Learned estimates of DFT results for known or invented materials.

Ca2ScGaS5 [Cmc21] | ML-DFT (r2SCAN) | ν: 0.25
LaPt2Si3 [I4/mmm] | ML-DFT (r2SCAN) | ρλ product along the best axis: 13 ×10⁻¹⁶ Ω m²
Lu4MgCo5 [P4/mmm] | ML-DFT (r2SCAN) | hyperbolic bandwidth: 0.00 eV
Sm2MgMnO6 [R3] | ML-r2SCAN+U and HSE06 | C11: 302 GPa
TbAl2RuRh [Pmm2] | ML-DFT (r2SCAN) | hyperbolic bandwidth: 0.00 eV
NiBaMnF6 [P42nm] | ML-r2SCAN+U shifted to the HSE06 gap | refractive index perpendicular to the c axis at 589 nm: 1.5
BaNi4O5(1 0 3) slab [P42/mmc] | ML-r2SCAN+U | estimated forbidden gap width at the crystal surface: 0.5 eV
Rb4CoSe2O7 [P-1] | ML-hybrid DFT (HSE06) | estimated min. direct gap: 4.6 eV
FrK3Na2As2 [P3m1] | ML-r2SCAN with spin–orbit coupling | CB spin splitting: 0 meV
bismuth oxyfluoride (001) [P4/nmm] on top of zirconium triselenide (001) [P21/m] | ML-r2SCAN+rVV10 | smallest cross-interface atomic separation: 3.3 angstrom
KErO2 [R-3m], Fe atom occupying an Er lattice site | ML-hybrid DFT (HSE06) (remark: further charges may be stable; 4f levels left out) | (0/−1) acceptor level below the conduction band: 2.4 eV
Ir2AuGa [Fmmm] | ML-DFT (r2SCAN) | reflectivity (550 nm): 58 %
scheelite-type lithium scandium tetrafluoride | ML-DFT (r2SCAN) | average LO phonon energy: 67 meV
Ca7Be4Te11 [P-3m1] | ML-hybrid DFT (HSE06) | estimated min. direct gap: 2.1 eV
PdTeS4 [C2/m] | ML-r2SCAN+rVV10 | Im ε_inter at ħω = 1.5 eV: 12
Ca3Pt2Ga4 [C2/m] | ML-DFT (r2SCAN) | estimated Eg^SOC: 0.0 eV
CdSb2Ti [R3m] | ML-r2SCAN+rVV10 | E_coh with spin-orbit coupling: 3.1 eV atom⁻¹
Ca3TePd2Pt2 [I4/mmm] | ML-DFT (r2SCAN) | light transmittance τv of a 10 nm layer: 35 %
AgCuTiSe3 [P21/m] | ML-r2SCAN shifted to the HSE06 gap | static index of refraction (electronic only): 3.7
AsGdSiO5 [Pbam] | ML-r2SCAN+U+rVV10 | maximum local moment m_max: 7 μ_B
Sc4Ce2In5 [P2/m] | ML-DFT (r2SCAN) (remark: probably metallic, and in good metals electrons carry most of the heat) | κ_min: 0.58 W/m-K
SnCoO3 [P63cm] | ML-r2SCAN+U and HSE06 | summed IR intensity ΣI_IR: 3144 km/mol
K3TaTe4 [P4122] | ML-r2SCAN+rVV10 shifted to the HSE06 gap | Δn(589 nm): 0.06
Ba(SbF6)F [P-1] | ML-DFT (r2SCAN) | C66: 15 GPa